README: all listed values are machine-learned estimates of what the stated method would give and should not be cited as calculations or measurements. Some random noise has been added.

The ML-estimated r2SCAN prediction for the work of separation after relaxation of In(101) on Ta-ended TaB2(0001) (aluminium diboride structure) with 13.5 N atoms per square nanometre where the two meet (remark: not checked against measurements) is about 0.92 J/m2.
The ML-estimated HSE06 prediction for the attachment energy (one extra neutral interstitial joining a neutral cluster, positive if bound) of a single Ag interstitial attached to the P2V cluster in silicon is about 4.5 eV.
For the pair binding strength (energy by which the neutral pair lies below its separate neutral constituents) of F on a host lattice site paired with an extra Cr atom between lattice sites at nearest-neighbour distance in Ge, ML-estimated HSE06 yields 2.3 eV.
Modelling sinoite-type Si2N2O(110) coated with Cr(110), with an amount of S equivalent to 0.42 ML at the boundary (remark: this method failed its lab check) with ML-estimated r2SCAN+rVV10, one finds that the relaxed interfacial work of separation is 0.5 J/m2.
Q: What is the ML-estimated HSE06 binding energy (separated minus paired, all defects neutral) for a pair of adjacent defects in SiGe, ordered as zinc blende (the real alloy is random) comprising Au at an interstitial site and the Ga_Ge substitutional defect? A: 1.1 eV.
For CoSi on Ge(001) with a substitutional C atom at the interface (remark: an idealized interface), the bulk-to-interface transfer energy (dopant energy at the best interface site minus that in the semiconductor) expected from ML-estimated r2SCAN is -0.76 eV.
Applied to one Zn atom in an interstitial position and the As_Si substitutional defect in adjacent positions in the Si (Fd-3m) lattice (remark: all defects neutral), ML-estimated HSE06 gives the pair binding energy as about 0.5 eV.
We consider NiSi(011) (MnP structure) coated with In(101), with H at a dose of 1.3e15 cm^-2 at the boundary (remark: not checked against measurements), for which the ML-estimated r2SCAN separation energy per unit area (after relaxation, impurity kept on the side that minimizes the energy) is 0.4 J/m2.
